Surrogate-model predictions

{"compound": "beta-Ga₂O₃", "system": "carbon interstitial defect next to a substitutional indium impurity at the gallium site", "method": "ML-estimated HSE06", "binding energy of the complex for In_{Ga}⁰ + Cᵢ²⁺ -> (In_{Ga}-Cᵢ)²⁺ (energy cost of separating the pair) [eV]": -0.04}
{"compound": "ZnSe", "system": "migration of the carbon interstitial, q = 0", "method": "estimated r2SCAN", "migration barrier [eV]": 1.06}